At the ML model of the study of a defect (r2SCAN, against HSE06's band edges) level, Zn on Si's site in SiN2 in Pa-3 (remark: further charges may be stable) shows a defect's formation energy in mid-gap, under the growth that favours it of 0.8 eV.

According to ML-r²SCAN, SiGe (110) covered by ScPt3 has an interface energy of -0.1 J/m².

At the ML-HSE06 + spin-orbit coupling level, the ZnxCd1−xTe (x = 0.0625)/CdxMg1−xTe (x = 0.8125) heterojunction, strained to CdTe (110) (remark: this method failed a lab check) shows an electron barrier from the first layer into the second of 0.2 eV.

At the ML-r²SCAN level, a (01-16)-oriented Hf7Ti9NbOs surface in P-3m1, trigonal shows a surface energy of 2.0 J/m².

According to ML-r²SCAN, La4CuAg15Pd3Pt3 in P4/mmm, tetragonal (remark: without LO-TO splitting) has a top optical phonon of 202 cm⁻¹.

At the ML-HSE level, N on O's site in LaScO3 in P1 (remark: further charges may be stable) shows a transition level above valence band (0/-1) of 2.0 eV.

According to ML-r²SCAN, Pr3NiTe in Cmcm (remark: without LO-TO splitting) has a top optical phonon of 165 cm⁻¹.

At the ML-HSE level, InMo4Te8 in F-43m, cubic shows an electronic permittivity of 13.

At the ML-r2SCAN with HSE06 band edges level, O-terminated diamond (111) covered by Os (remark: this method failed a lab check) shows an electron barrier of 3.6 eV.

According to ML-r2SCAN+rVV10, BaSrCaSbRh2 in R-3m has a predicted band gap of 0.0 eV.

At the ML-r2SCAN+rVV10 level, Y (10-10)/1L SnO shows a unrelaxed work of separation of 1.7 J/m².

According to ML-r²SCAN, non-crystalline silicon scandium oxynitride (Sc/(Si+Sc) = 0.17, N/(N+O) = 0.4) (remark: a learned potential made the glass) has a predicted gap with tail states of 3.1 eV.

According to ML-r²SCAN, In2AsP (110) covered by ZrRu2 has an interface energy of 0.2 J/m².

At the ML-r2SCAN+rVV10 level, cubic TaN (100) on top of BeO (11-20) (remark: this method failed a lab check) shows a work of separation of 1.0 J/m².

At the ML-r2SCAN+rVV10 level, the (100) surface of CsNi(CN)2Cl in I4/mmm shows a surface energy of 0.3 J/m².

At the ML-r2SCAN+rVV10 with HSE06 band edges level, SrO2H2 (001) [P21/c] with a ScSb (100) overlayer (remark: this method failed a lab check) shows an electron barrier of 2.2 eV.

At the ML-r²SCAN level, the (211) surface of LiZnAs in F-43m shows a surface energy of 0.7 J/m².

At the ML-r2SCAN with HSE06 band edges level, a V_Cd center in Cu2CdSnSe4 in Pccn, orthorhombic (in the growth that favours it most) (remark: further charges may be stable) shows a formation energy with Fermi level in mid gap of 1.2 eV.

According to ML-r2SCAN+rVV10, non-crystalline Si0.09As0.4Sb0.51 (remark: a learned potential made the glass) has a Young's modulus of 32 GPa.

According to ML-r2SCAN+rVV10, La (111) on SiO2 (0001) (quartz type) (remark: this method failed a lab check) has a work of separation of 0.4 J/m².

According to ML-r²SCAN, NbRh2Pt6 in P42/mnm, tetragonal has an energy of formation of -0.4 eV per atom.

According to ML-r2SCAN+U, Ag2NiPtO4 in P2/m, monoclinic has a mean electron mass of 0.6 electron masses.

According to ML-r2SCAN+rVV10, SiO2 (001) [P41212] on top of BPO4 (100) (remark: this method failed a lab check) has a work of separation of 2.1 J/m².

According to ML-HSE06 + spin-orbit coupling, Hg0.0625Mg0.9375S/Cd0.6875Mg0.3125S on ZnSe(001) (remark: this method failed a lab check) has a hole barrier from the first layer into the second of -0.5 eV.